Output of a DFT surrogate for real and hypothetical materials:

Pt$_2$CuSb (P$\bar{6}$m2), (21$\bar{3}$0) surface plane; ML-DFT (r2SCAN); surface energy 1.07 J/m²